According to ML-r2SCAN+rVV10, Pm-3m FeCo(110) on F-43m GaN(110), fit 2 (remark: this method failed a lab check) has a W_sep of 2.5 J/m^2.
At the ML-r2SCAN+rVV10 with HSE06 band edges level, the ML WSSe (S side down)/Os(0001) interface (remark: this method failed a lab check) shows a Schottky barrier Φ_n of 0.7 eV.
According to ML-r²SCAN, Pt2Au (space group Pnma) has an enthalpy of formation of 0.0 eV per atom.
According to ML-r²SCAN, calcium hexafluorozirconate (space group R-3) has an optical dielectric constant calculated with r2SCAN of 2.0.